# Values estimated by a neural network for possibly hypothetical materials (not first-principles results)

Formula  Symmetry  Case  Method  Remark  Result
Sr2Zn2O2SeS  P3m1  Co substitutional on Zn (Co(Zn))  ML-r2SCAN with HSE06 band edges  further charges may be stable  (+/0) thermodynamic transition level above the valence band edge 0.5 eV
LaFeAu  P4/mmm  (210) surface  ML-r²SCAN  -  work function Φ 3.1 eV
Ga2Se3(010) covered by Hf2Ge(112)  -  -  ML-r2SCAN+rVV10 with HSE06 band edges  this method failed a lab check  Ec − EF at the interface 0.8 eV
GaSbS  Pnma  (001) surface  ML-r2SCAN+rVV10  -  ionization potential (IP) 5.5 eV